Surrogate-model predictions

crystal & symmetry & system & method & result \\
\hline
HfZrO4 & - & +1 state of Cu in interstitial configuration, ordered ferroelectric & ML-estimated r2SCAN & kinetic barrier to long-range diffusion 1.27 eV \\
HfO$_{2}$ & P2$_{1}$/c, monoclinic & interstitial vanadium diffusion, monoclinic, charge state +1 & surrogate DFT (r2SCAN) & migration barrier 2.71 eV \\
ZnTe & - & W(i) [+1], zinc-blende & estimated HSE06 & energy barrier for diffusion (excluding formation) 1.2 eV \\
bulk 2H-WS2 & - & Re on interstitial sites with charge +1 & estimated r2SCAN & long-range migration barrier 1.38 eV \\
TiC & - & O on the C site paired with a C vacancy, rock-salt & ML-estimated r2SCAN & rate-limiting migration barrier 3.61 eV \\
In2O3 & Ia-3 & Si atom at an interstitial site in charge state 0, bixbyite & estimated r2SCAN & diffusion barrier 1.47 eV \\
wurtzite ZnO & - & interstitially diffusing Pd with charge +2 & estimated HSE06 & rate-limiting migration barrier 1.04 eV \\
3C-SiC & - & +1 state of Re_Si with a neighbouring V_Si & ML-estimated r2SCAN & rate-limiting migration barrier 5.45 eV \\
rutile TiO2 & - & interstitial Re, q = +1 & ML-HSE06 & rate-limiting migration barrier 2.25 eV \\
ZrO2 & - & mobile interstitial Mo in the +2 charge state, tetragonal & ML-estimated r2SCAN & activation energy for migration 2.24 eV \\
rutile SnO2 & - & substitutional Fe on the Sn sublattice diffusing with a Sn vacancy, q = -5 & estimated r2SCAN & migration barrier 2.13 eV \\
fluorite CaF2 & - & Ta_Ca-V_Ca pair with charge +1 & ML-predicted r2SCAN & activation energy for migration 3.1 eV \\
Ge & Fd-3m & Se(Ge) diffusing via V(Ge) [+1], diamond-cubic & ML-predicted HSE06 & migration energy 1.45 eV \\
Si2N2O & - & Sn interstitial with charge +2, orthorhombic & estimated r2SCAN & diffusion barrier 0.94 eV \\
bixbyite Sc2O3 & - & Ag(i) in the +2 charge state & ML-estimated HSE06 & long-range migration barrier 1.5 eV \\
zinc-blende ZnS & - & interstitial Ga atom in the +1 charge state & surrogate r2SCAN & energy barrier for diffusion (excluding formation) 0.95 eV \\
fluorite-type CoSi2 & - & Mg on Si moving with a neighbouring V_Si & estimated r2SCAN & migration barrier 1.89 eV \\
InP & F-43m & interstitial Al in charge state +1, zinc-blende & ML-estimated r2SCAN & long-range migration barrier 1.28 eV \\
zinc-blende ZnSe & - & Ge on interstitial sites with charge +2 & surrogate HSE06 & rate-limiting migration barrier 0.87 eV \\
α-quartz SiO2 & - & Cu in interstitial configuration, q = -1 & surrogate r2SCAN & migration barrier 0.26 eV \\
Si & - & interstitial Zr atom with charge +1, diamond-cubic & surrogate r2SCAN & migration energy 2.37 eV \\
β-Ga2O3 & - & substitutional As on the O sublattice diffusing with a O vacancy, q = +1 & ML-r2SCAN & migration barrier 2.44 eV \\
rutile GeO2 & - & Mn on Ge moving with a neighbouring V_Ge carrying total charge -3 & ML-predicted r2SCAN & migration energy 3 eV \\
La2O3 & P-3m1 & Cl_O with a neighbouring V_O, q = +3, hexagonal & ML-predicted r2SCAN & migration barrier 1.39 eV \\
HfSiO4 & I41/amd & Mn migration by the interstitial mechanism, zircon-type, charge 0 & ML-predicted HSE06 & hopping barrier for long-range diffusion 0.54 eV \\
W & Im-3m & P_W + V_W complex, bcc & ML-predicted r2SCAN & rate-limiting migration barrier 1.93 eV \\
zincblende gallium antimonide & F$\bar{4}$3m & interstitial vanadium diffusion, q = +3 & ML-predicted r²SCAN & migration barrier 1.15 eV \\
YF3 & Pnma & Zr migration by the interstitial mechanism, orthorhombic, charge +2 & surrogate HSE06 & migration energy 1.62 eV \\
C & Fd-3m & Cu migration by the interstitial mechanism, diamond-cubic, charge -1 & ML-estimated HSE06 & long-range migration barrier 1.64 eV \\
Al2O3 & C2/m & migration of interstitial antimony, θ-phase, charge +1 & ML-predicted r2SCAN & long-range migration barrier 0.46 eV \\
ZrSiO4 & - & interstitial La atom [+3], zircon-type & ML-estimated r2SCAN & migration barrier 1.31 eV \\
Si3N4 & P63/m & Sb migration by the interstitial mechanism, β-phase, charge +3 & ML-HSE06 & migration enthalpy 0.37 eV \\